Machine-learning estimates, not calculations

Formula, Space group, System, Theory, Result
wurtzite GaN, -, Ca_Ga-N_i pair, ML-estimated HSE06, binding energy for Ca_Ga(-1) + N_i(0) → Ca_Ga–N_i(-1) 0.42 eV
"Hf0.5Zr0.5O2 in hafnia's polar orthorhombic form, with Hf and Zr in alternate (001) planes", -, C on the O sublattice in the first coordination shell of a single Na atom replacing Zr, surrogate HSE06, charge-conserving binding energy for C_O(+6) + Na_Zr(-1) → C_O–Na_Zr(+5) 3.08 eV
orthorhombic Si2N2O, -, B on the Si site next to Cl replacing an O atom, ML-estimated HSE06, binding energy (attraction positive) for B_Si(-1) + Cl_O(+1) → B_Si–Cl_O(0) 2.2 eV
polar orthorhombic HfO2, -, N on the O sublattice directly beside a single As atom replacing Hf, ML-HSE06, pair binding energy at total charge +4 1.06 eV
α-quartz SiO2, -, single Na atom replacing Si immediately neighbouring As occupying one Si site, ML-HSE06, binding energy (positive if they attract) (As_Si(+1) + Na_Si(+1) → As_Si–Na_Si(+2)) 0.29 eV
monoclinic ZrO2, -, B on Zr's site next to Ba on Zr's site, estimated HSE06, complex binding energy with E_F at the host's own trapped hole's level 0.67 eV
hexagonal GeO2, -, F on O's site next to Lu on Ge's site, ML-estimated HSE06, binding energy (positive if they attract) (F_O(+1) + Lu_Ge(-1) → F_O–Lu_Ge(0)) 1.88 eV
bulk hexagonal BN, -, Mg_B-Ti_B pair, ML-estimated HSE06, pair binding energy (Mg_B(0) + Ti_B(+1) → Mg_B–Ti_B(+1)) 1.07 eV
bixbyite Sc2O3, -, substitutional F on the O site in the first coordination shell of one Cu atom in an interstitial position, estimated HSE06, binding energy when E_F lies at the conduction band's bottom 0.96 eV
wurtzite AlN, P63mc, O on the N sublattice and Mo substituting for Al on neighbouring sites, ML-estimated HSE06, binding energy (positive if they attract) (Fermi level at mid-gap) -0.18 eV
θ-Al2O3, -, extra Co atom between lattice sites paired with the Si_Al substitutional defect at nearest-neighbour distance, ML-HSE06, fixed-charge binding energy (q = -1) 1.14 eV
3C-SiC, -, Se at a site normally held by Si as a nearest neighbour of Ga occupying one Si site, ML-predicted HSE06, binding energy of the 0 complex 0.55 eV